Approximate values from a learned model for known or invented materials (not calculations)

ML-r2SCAN+rVV10 gives Sc2Bi4S9 (space group P-3c1) an energy spacing of the two uppermost valence bands of 0.194 eV. ML-r²SCAN gives Zr4Pd2Pt3 (space group P-3m1) a volume-normalised absorption cross-section of a small spherical particle in water over 400–700 nm of 16.5 μm²/μm³. ML-r2SCAN+U shifted to the HSE06 gap gives NiFe₅O₉ (space group P-3, No. 147) an estimated optical absorption onset relative to Eg of 0.141 eV. ML-HSE06 gives sodium tantalate (space group P-1, No. 2) a refractive index of 1.81. ML-r2SCAN+rVV10 gives NaLiGaBr₃ (space group P2₁/m, No. 11) an estimated min. direct gap of 3.58 eV. ML-r2SCAN+rVV10 shifted to the HSE06 gap predicts that ZrH2I2 (space group P-1) has a Δn at 589 nm of 0.43. ML-r²SCAN gives Mn₂ZrSb (space group Cmcm, No. 63) an imaginary dielectric function ε2 (interband only) at 1 eV of 29.3. ML-r²SCAN predicts that CaCu₆Al (space group Immm, No. 71) has an imaginary dielectric function ε2 (interband only) at 3 eV of 6.64.